ML-hybrid DFT (HSE06) gives magnesium germanium strontium aluminum oxide glass (Mg0.55Ge0.32Sr0.07Al0.06O1.35) (remark: a learned potential made the glass) a predicted energy gap including band tails of 4.64 eV.

ML-hybrid DFT (HSE06) predicts that Si28.2Y8.2Sr2.7O39.5N21.3 glass (remark: a learned potential made the glass) has a predicted energy gap including band tails of 4.49 eV.

ML-hybrid DFT (HSE06) predicts that scandium aluminum magnesium oxide glass (Sc0.46Al0.34Mg0.2O1.4) (remark: a learned potential made the glass) has a predicted energy gap including band tails of 5.11 eV.

ML-hybrid DFT (HSE06) predicts that Se-Si-Ga glass (42 at.% Si and 12 at.% Ga, balance Se) (remark: a learned potential made the glass) has a predicted electronic gap not counting tail states of 2.26 eV.

ML-hybrid DFT (HSE06) gives yttrium silicon oxide glass (Y0.51Si0.49O1.745) (remark: a learned potential made the glass) a predicted energy gap including band tails of 5.67 eV.

ML-DFT (r2SCAN) gives Si19.2Al15.7Y4.3O45.6N15.2 glass (remark: a learned potential made the glass) a predicted energy gap including band tails of 3.60 eV.

ML-DFT (r2SCAN) predicts that Si18.4La16Ti2.3Sc2.3O44.4N16.4 glass (remark: a learned potential made the glass) has a predicted energy gap including band tails of 2.80 eV.

ML-r2SCAN+D3 gives amorphous As15Sb21Ga15S49 (remark: a learned potential made the glass) a predicted electronic gap not counting tail states of 1.57 eV.